Q: What does ML-DFT (r2SCAN) give for RbTlCdTe3 (Cc)?
A: The ΔEf is -0.6 eV per atom.

Task: estimate the ML-r²SCAN+rVV10 with HSE06 band edges result for P63/mmc Co(10-10) on P42/ncm AuBr(001), fit 2 (remark: this method failed a lab check).
Answer: Schottky barrier Φn 1.7 eV

Task: estimate the ML-r²SCAN with HSE06 band edges result for the C_N defect in Sr5Mo2N7 (P-1) (remark: further charges may be stable).
Answer: (0/+) defect level above the top of the valence band 0.2 eV

Task: estimate the ML-r²SCAN+rVV10 with HSE06 band edges result for Pt3Sn(111) in contact with BaWO4(001).
Answer: Schottky barrier Φn 2.6 eV

Q: What does ML-DFT (r2SCAN) give for the (110) surface of Ta3V2B6 (Amm2)?
A: The electron work function is 4.5 eV.

Q: What does ML-r²SCAN+rVV10 with HSE06 band edges give for the Re_Mo defect in MoSeS (P-6m2) (remark: further charges may be stable)?
A: The (0/+) defect level above the top of the valence band is 0.9 eV.

Task: estimate the ML-DFT (r2SCAN) result for the V_O (q = 0) defect in Mg2Ti3ZnO9 (P-1) (O-rich).
Answer: ΔEf 5.4 eV

Task: estimate the ML-r²SCAN+rVV10 with HSE06 band edges result for a Ta2N(11-2-1)/Ca4As2O(001) stack (remark: this method failed a lab check).
Answer: Schottky barrier Φn 0.2 eV